| Formula | Symmetry | Case | Method | Work function [eV] |
|---|---|---|---|---|
| Ge₃P₂(011̄2) | R3̄c | - | ML-PBEsol | 4.64 |
| gamma-SrRh₂As₂(101) | - | - | ML-r²SCAN | 4.33 |
| Pd8Zn9 | Immm | (001) surface | ML-r²SCAN | 4.32 |
| CaZr3Nb3Cu2Au7 | P1 | (1-11) surface | ML-PBEsol | 4.02 |